Estimates, from a fitted model

ML-estimated work function φ [eV]:
Ca<sub>3</sub>BaO, 2.78
In<sub>5</sub>Cd<sub>4</sub>LiS<sub>12</sub>, 5.03
Tm<sub>0.5</sub>Sc<sub>0.5</sub>B<sub>6</sub> (Pm-3m, cubic), 4.36
P2SO2, 5.04
Ru<sub>2</sub>RbAs<sub>2</sub>, 1.54
Ba0.96Al0.04, 2.49
Ni<sub>2</sub>O, 4.79
RbBa3O4, 2.63